- Zr-Mg-O glass (cation ratio Zr:Mg = 70:30): ML-r2SCAN+rVV10 (remark: a learned potential made the glass) dens. 5.0 g cm⁻³